According to ML-r²SCAN, Ga2Cu6Ag2Sn (C2/m) has an ε″ (interband, 0.75 eV) of 63.
According to ML-r²SCAN, SnPd₃Mo₂Ge₄ (P4̄m2, tetragonal) has an ε″ (interband, 0.75 eV) of 31.4.
At the ML-r²SCAN level, Co4Au2As7 (C2/m) shows an ε″ (interband, 0.75 eV) of 28.8.
At the ML-r²SCAN level, Mg₅Pr₂CaBa₄ (P4/mnc, tetragonal) shows an ε″ (interband, 0.75 eV) of 44.2.
According to ML-r²SCAN, Rh₂Ni₃ (Immm, orthorhombic) has an ε″ (interband, 0.75 eV) of 67.
According to ML-r²SCAN, ZrB2Al3 (C2/c) has an ε″ (interband, 0.75 eV) of 31.9.
At the ML-r²SCAN level, Pd7AuMg2Te2 (I4/mmm) shows an ε″ (interband, 0.75 eV) of 47.9.
At the ML-r²SCAN level, ZrSc₃P₄ (Cmmm, orthorhombic) shows an ε″ (interband, 0.75 eV) of 3.95.
According to ML-r²SCAN, Sr2ScIr4Ge3 (P-4m2) has an ε″ (interband, 0.75 eV) of 29.7.
According to ML-r²SCAN, AlAg₂MgBa (Imm2, orthorhombic) has an ε″ (interband, 0.75 eV) of 48.1.
According to ML-r²SCAN, Rh₅Sc₄Y (P4/mmm, tetragonal) has an ε″ (interband, 0.75 eV) of 54.
According to ML-r²SCAN, Os₄W₁₁B₂₀ (Immm, orthorhombic) has an ε″ (interband, 0.75 eV) of 68.
At the ML-r²SCAN level, HfBa₂SbS₆ (R3̄m, rhombohedral) shows an ε″ (interband, 0.75 eV) of 1.26.
At the ML-r²SCAN level, ZnNi₃Sr₂Ge₄ (P4̄m2, tetragonal) shows an ε″ (interband, 0.75 eV) of 38.5.
According to ML-r²SCAN, ICuGe (P6₃/mmc, hexagonal) has an ε″ (interband, 0.75 eV) of 5.7.
At the ML-r²SCAN level, Fe₈Sr₃Te₆ (Fmmm, orthorhombic) shows an ε″ (interband, 0.75 eV) of 9.5.